Estimates for ideal, clean interfaces

With ML-predicted r²SCAN+rVV10, we obtain for zirconium nitride (100) on NbIr3(110) an ideal work of separation of 3.54 J/m².
Calculations on titanium diselenide (0001) on terbium(0001) with ML-predicted r²SCAN+rVV10 yield an ideal work of separation of 2.57 J/m².
Calculations on Fm-3m Ir(110) on I-42d SiO2(110) with ML-predicted r²SCAN+rVV10 (remark: this method failed a lab check: work of separation) yield an ideal work of separation of 2.05 J/m².
With ML-predicted r²SCAN+rVV10, we obtain for CoAl(110) on TiO2(100) (rutile structure) (remark: this method failed a lab check: a work of adhesion's change between two substrates) an ideal work of separation of 1.25 J/m².
Calculations on discandium carbide (0001) on ruthenium dioxide (101) with ML-predicted r²SCAN+rVV10 yield an ideal work of separation of 4.63 J/m².
With ML-predicted r²SCAN+rVV10, we obtain for Al(001) on LaPO4(010) (monazite structure) (remark: this method failed a lab check: a work of adhesion's change between two substrates) an ideal work of separation of 0.48 J/m².
With ML-predicted r²SCAN+rVV10, we obtain for R-3m RbSmS2(0001) on R-3m RbTbSe2(11-20) an ideal work of separation of 0.42 J/m².
With ML-predicted r²SCAN+rVV10, we obtain for V3B4(001) on LaZn(110) an ideal work of separation of 3.21 J/m².
With ML-predicted r²SCAN+rVV10, we obtain for gallium(001) on zirconium nitride (100) an ideal work of separation of 1.63 J/m².
With ML-predicted r²SCAN+rVV10, we obtain for LiPd(0001) on SnSb2Te4(0001) (remark: this method failed a lab check: work of separation) an ideal work of separation of 1.47 J/m².
With ML-predicted r²SCAN+rVV10, we obtain for Bi3Se4(0001) on strontium titanate (110) (remark: this method failed a lab check: work of separation) an ideal work of separation of 0.34 J/m².
Calculations on lanthanum copper oxyselenide (100) on calcium selenide (100) with ML-predicted r²SCAN+rVV10 yield an ideal work of separation of 0.73 J/m².
With ML-predicted r²SCAN+rVV10, we obtain for CoPt(100) on A15 tungsten(111) an ideal work of separation of 5.74 J/m².
With ML-predicted r²SCAN+rVV10, we obtain for Ir3Si4(100) on silver tetrafluoroaurate (100) (remark: this method failed a lab check: work of separation) an ideal work of separation of 3.93 J/m².
With ML-predicted r²SCAN+rVV10, we obtain for the interface between scandium(0001) and monoclinic tungsten trioxide-type tungsten trioxide (001) (remark: this method failed a lab check: a work of adhesion's change between two substrates) an ideal work of separation of 4.02 J/m².
With ML-predicted r²SCAN+rVV10, we obtain for HfIr3(111) on YIr2(111) an ideal work of separation of 4.87 J/m².
With ML-predicted r²SCAN+rVV10, we obtain for ZrNi3(10-10) on YNi2(111) an ideal work of separation of 3.86 J/m².
With ML-predicted r²SCAN+rVV10, we obtain for Pmmn Cu3Al(100) on P63/mmc Hf3Al3C5(0001) an ideal work of separation of 3.02 J/m².
Calculations on gallium phosphide (110) on ScPtSb(110) with ML-predicted r²SCAN+rVV10 yield an ideal work of separation of 1.33 J/m².
Calculations on cubic cadmium sulfide (100) on cobalt(II) oxide (100) with ML-predicted r²SCAN+rVV10 yield an ideal work of separation of 0.96 J/m².
Calculations on Ca3PN(100) on scandium nitride (100) with ML-predicted r²SCAN+rVV10 yield an ideal work of separation of 1.07 J/m².
With ML-predicted r²SCAN+rVV10, we obtain for zirconium diboride (10-11) on BaAu2P4(001) (remark: this method failed a lab check: work of separation) an ideal work of separation of 2.26 J/m².
Calculations on Fd-3m YIr2(110) on Pnma LaGaO3(100) with ML-predicted r²SCAN+rVV10 (remark: this method failed a lab check: work of separation) yield an ideal work of separation of 2.71 J/m².
With ML-predicted r²SCAN+rVV10, we obtain for tin(101) on TiW(110) [bcc (110)] an ideal work of separation of 2.96 J/m².
With ML-predicted r²SCAN+rVV10, we obtain for R-3m NaErS2(0001) on P-3m1 MgBr2(0001) an ideal work of separation of 0.23 J/m².
With ML-predicted r²SCAN+rVV10, we obtain for I4/mmm WSi2(001) on R3c BiFeO3(11-20) (remark: this method failed a lab check: work of separation) an ideal work of separation of 2.58 J/m².
Calculations on SrGa4(101) on sodium bromide (100) with ML-predicted r²SCAN+rVV10 (remark: this method failed a lab check: work of separation) yield an ideal work of separation of 0.48 J/m².
Calculations on platinum(100) on NiMnSb(100) with ML-predicted r²SCAN+rVV10 yield an ideal work of separation of 4.41 J/m².
With ML-predicted r²SCAN+rVV10, we obtain for aluminum(110) on NbAu2(10-10) an ideal work of separation of 3.86 J/m².
Calculations on platinum(111) on nickel monoaluminide (111) with ML-predicted r²SCAN+rVV10 yield an ideal work of separation of 4.32 J/m².
Calculations on triclinic HZO(001) [baddeleyite (001)] on calcium metaantimonate (10-12) with ML-predicted r²SCAN+rVV10 yield an ideal work of separation of 1.6 J/m².
With ML-predicted r²SCAN+rVV10, we obtain for the interface between osmium(0001) and X2 oxyorthosilicate-type yttrium orthosilicate (−111) (remark: this method failed a lab check: a work of adhesion's change between two substrates) an ideal work of separation of 1.3 J/m².